A fitted model's guesses for possibly hypothetical materials:

B₂Gd₁₆O₂₁Se₃ (No. 2) (temperature: 300) was studied in ML-DFT (r2SCAN), where its mean lattice thermal conductivity with one isotope of each element at 300 K by the Boltzmann equation in r2SCAN equals 2.76 W/(m K).
Within ML-DFT (r2SCAN), the (110) surface of AgBO2 (I-42d) is found to have a surface energy of 0.56 J/m².